Calculated results with some random noise added

When a single H interstitial directly beside substitutional Y on the Hf site in HfZrO4 in Pc (an ordered alloy) is calculated with approximate HSE06, the binding energy of the 0 complex is 0.52 eV.
We ran approximate r2SCAN on La-site Al with an adjacent La vacancy, q = -3 in La2O3 (hexagonal) (remark: The lowest form's or the saddle's largest moves, in the smaller cell and then in HSE06, add up to over 0.8 Å, so HSE06's value is less sure) and found that its migration barrier (within the (0 0 1) plane) is 1.57 eV.
When B on Si's site next to interstitial H in zinc-blende SiGe (an ordered alloy) is calculated with approximate HSE06 (remark: B_Si–H_i(0) can rearrange into a lower defect; B_Si–H_i(-2) can rearrange into a lower defect; at or just beyond a band edge in HSE06), the transition level above valence band (0/-2) is 0.21 eV.
When interstitial palladium diffusion in ZnTe in F-43m (zinc-blende, charge 0) is calculated with approximate r2SCAN, the long-range migration barrier (in all three dimensions) is 0.09 eV.
We ran approximate HSE06 on C on Si's site next to a vacancy of O in α-quartz SiO2 (remark: C_Si–v_O(+2) may not be converged; C_Si–v_O(0) may not be converged; C_Si–v_O(0) has rearranged away from the named sites) and found that its ε(+2/0) − E_V is 3.74 eV.
We ran approximate HSE06 on interstitial Na directly beside C substituting for Si in silicon (remark: the host may rearrange around C_Si–Na_i(0)) and found that its binding energy (positive if they attract) (between neutral defects) is -0.12 eV.
When the N_C substitutional defect immediately neighbouring one Be atom in place of a host Si atom in 4H-SiC in P63mc is calculated with approximate HSE06, the binding energy associated with Be_Si(-1) + N_C(+1) → Be_Si–N_C(0) is 1.55 eV.
When a single O vacancy directly beside a single Hf atom replacing Y in cubic Y2O3 in Ia-3 is calculated with approximate HSE06, the thermodynamic 0/-1 level above the valence band is 4.82 eV.
When an interstitial H atom immediately neighbouring a single Al vacancy in wurtzite AlN is calculated with approximate HSE06 (remark: v_Al can rearrange into a lower defect), the binding energy of the +1 complex is 3.01 eV.
We ran approximate HSE06 on interstitial F and Si occupying one In site side by side in bixbyite In2O3 in Ia-3 (remark: the host may rearrange around Si_In–F_i(+1); Si_In–F_i can rearrange into a lower defect; F_i can rearrange into a lower defect) and found that its charge-conserving binding energy for Si_In(+1) + F_i(0) → Si_In–F_i(+1) is 1.34 eV.
When a nearest-neighbor pair of a vacant aluminum site and calcium replacing an aluminum atom in alpha-Al2O3 in R-3c is calculated with approximate HSE06 (remark: Ca_Al–v_Al(+2) can rearrange into a lower defect; the host may rearrange around Ca_Al–v_Al(+2); Ca_Al–v_Al(+1) can rearrange into a lower defect; a lower state of Ca_Al–v_Al(+1) may be missing; Ca_Al–v_Al can rearrange into a lower defect), the charge transition level (+2/+1) below the conduction band minimum is 7.76 eV.
When N_O with a neighbouring V_O [+1] in rutile GeO2 is calculated with approximate HSE06, the migration enthalpy (in all three dimensions) is 2.5 eV.